Surrogate-model predictions for known or invented materials:

(0001) As₄PdPtRb₄ surface in P6₃/mmc, hexagonal by ML-r2SCAN -> ionization potential 1.86 eV
SrZrTeO6 in P312, (0001) surface by ML-r2SCAN -> ionization potential 5.28 eV
(101) Ag₂HgS₂SnTe₂ surface in Pc, monoclinic by ML-r²SCAN+rVV10 -> ionization potential 5.46 eV
(111) InS₆Sc₃ surface in Ia3̄, cubic by ML-r2SCAN -> ionization potential 6.26 eV